Estimates from a network trained on simulations for real and hypothetical materials.

When MgAl₂F₈ (C2/c) is calculated with ML-r2SCAN and r2SCAN+rVV10, the electronic part of the relative permittivity (ε_el) is 1.9.

We ran ML-r2SCAN+rVV10 and PBEsol+U on CsHoCoS3 (Cmcm) and found that its electronic part of the relative permittivity (ε_el) is 5.9.

We ran ML-HSE on Sr₂IrTaO₆ (Cm) and found that its electronic part of the relative permittivity (ε_el) is 5.0.

When SbSeSF (C2) is calculated with ML-HSE, the electronic part of the relative permittivity (ε_el) is 6.2.

We ran ML-HSE on TiP₂O₆F₂ (P3̄m1) and found that its electronic part of the relative permittivity (ε_el) is 2.9.

When CuZnScS₃ (R3m) is calculated with ML-r²SCAN, the electronic contribution to the dielectric constant from r2SCAN is 7.8.

When AgCu₂InGeS₅ (Cc) is calculated with ML-r²SCAN, the electronic contribution to the dielectric constant from r2SCAN is 9.

We ran ML-r2SCAN and r2SCAN+rVV10 on BaAg₂SiSe₄ (I222) and found that its electronic part of the relative permittivity (ε_el) is 6.6.

We ran ML-HSEsol on NaSrAs (P6̄2m) and found that its electronic part of the relative permittivity (ε_el) is 7.2.

We ran ML-r2SCAN and r2SCAN+rVV10 on Sr₂La₂O₅ (R3̄m) and found that its electronic part of the relative permittivity (ε_el) is 3.9.

When barium magnesium tetrafluoride (I4₁/a) is calculated with ML-HSE, the electronic part of the relative permittivity (ε_el) is 2.1.

We ran ML-r²SCAN on molybdenum dinitride (P6̄m2) and found that its electronic part of the relative permittivity (ε_el) is 15.